Surrogate-model predictions

Calculations on I4/mcm Ir₃Si (001) with a C2/m NbSb₂ (001) overlayer with surrogate r2SCAN+rVV10 yield an ideal work of separation of 4.46 J m⁻².
Calculations on P4/mmm CuAu (110) with a Fm3̄m CoSi₂ (110) overlayer with surrogate r2SCAN+rVV10 yield an ideal work of separation of 2.98 J m⁻².
With surrogate r2SCAN+rVV10, we obtain for Li (110) bonded to MoB (110) (α-MoB structure) (remark: this method has passed no lab check, and failed one on pairs that react) an ideal work of separation of 2.44 J m⁻².
Calculations on Al3Sc(111) on NiGe(111) (MnP structure) with surrogate r2SCAN+rVV10 (remark: this method has passed no lab check, and failed one on pairs that react) yield an ideal work of separation of 2.36 J m⁻².